A fitted model's guesses for known or invented materials.

formula & space group & functional & result \\
\hline
SrLaF$_{5}$ & No. 123 & ML-r²SCAN+SOC & SOC-induced spin-splitting parameter α (conduction band) 0.000 eV Å \\
PbCa$_{4}$S$_{5}$ & No. 12 & ML-r²SCAN & electron DOS effective mass 1.0 m_0 \\